Machine-learning estimates, not calculations

According to ML-predicted r2SCAN+rVV10, P-6m2 LiPd(10-11) on R-3c Ni3C(10-14) has a work of separation of 3.1 J/m2. According to ML-predicted r2SCAN+rVV10, YSi(111) deposited on cubic CdS(110) (remark: this method failed a lab check: work of separation) has a work of separation of 1.2 J/m2. At the ML-predicted r2SCAN+rVV10 level, P4/mmm NbIr(110) on Cmce Ba2PdF6(100) (remark: this method failed a lab check: work of separation) shows a work of separation of 1.8 J/m2. According to ML-predicted r2SCAN+rVV10, P-3m1 Pr2O2S(0001) on I41/a ZrGeO4(001) has a work of separation of 1.3 J/m2. At the ML-predicted r2SCAN+rVV10 level, Cr<sub>5</sub>B<sub>3</sub>(101) deposited on GaP(110) (remark: this method failed a lab check: work of separation) shows a work of separation of 2.9 J/m2. At the ML-predicted r2SCAN+rVV10 level, TeO<sub>3</sub>(01-12) deposited on KO(111) shows a work of separation of 1.5 J/m2. At the ML-predicted r2SCAN+rVV10 level, LaPb<sub>3</sub>(100) deposited on Zr<sub>5</sub>Te<sub>6</sub>(11-20) shows a work of separation of 1.5 J/m2. At the ML-predicted r2SCAN+rVV10 level, BaO<sub>2</sub>(001) deposited on NaMgF<sub>3</sub>(101) shows a work of separation of 1 J/m2. At the ML-predicted r2SCAN+rVV10 level, TaN(11-20) [P-6m2] deposited on Nb<sub>5</sub>N<sub>6</sub>(10-12) shows a work of separation of 2.8 J/m2. According to ML-predicted r2SCAN+rVV10, Bi(0001)/MgSiN<sub>2</sub>(100) (remark: this method failed its lab check) has a work of separation of 0.6 J/m2. At the ML-predicted r2SCAN+rVV10 level, Pm-3m CoAl(110) on Pmmn RuB2(001) shows a work of separation of 3.4 J/m2. At the ML-predicted r2SCAN+rVV10 level, Fm-3m Al(100) on P-6m2 LiPd(10-11) shows a work of separation of 2.8 J/m2.